Surrogate-model predictions

{"compound": "R-3m AgScO2(0001) on P42/mnm GeO2(110)", "method": "ML-predicted r2SCAN+rVV10", "ideal work of separation (W_sep) [J m⁻²]": 0.83}
{"compound": "MgCu2 (100) (Fd-3m)/NbGa3 (101) (I4/mmm) interface", "method": "ML-predicted r2SCAN+rVV10", "ideal work of separation (W_sep) [J m⁻²]": 2.89}
{"compound": "AgMg (110) deposited on Ta-terminated Ta2AlC (0001) (211 MAX type)", "method": "ML-predicted r2SCAN+rVV10", "remark": "this method has passed no lab check, and failed one on pairs that react", "separation work [J m⁻²]": 3.22}
{"compound": "CuAu (101) deposited on LiYF4 (101) (scheelite type)", "method": "ML-predicted r2SCAN+rVV10", "remark": "this method failed a lab check: a work of adhesion's change between two substrates", "separation work [J m⁻²]": 0.49}
{"compound": "Pm-3m AuZn(110) on R-3m Sb(0001)", "method": "ML-predicted r2SCAN+rVV10", "ideal work of separation (W_sep) [J m⁻²]": 0.76}
{"compound": "Fm-3m ErSb(100) on P63/mmc Li3P(10-10)", "method": "ML-predicted r2SCAN+rVV10", "remark": "this method failed a lab check: work of separation", "ideal work of separation (W_sep) [J m⁻²]": 0.63}
{"compound": "Sr (10-10) (P63/mmc)/Fe (100) (Im-3m) interface", "method": "ML-predicted r2SCAN+rVV10", "ideal work of separation (W_sep) [J m⁻²]": 1.76}
{"compound": "Cmcm ZrTe5(010) on I222 Ag2BaSnS4(010)", "method": "ML-predicted r2SCAN+rVV10", "remark": "this method failed a lab check: work of separation", "ideal work of separation (W_sep) [J m⁻²]": 0.25}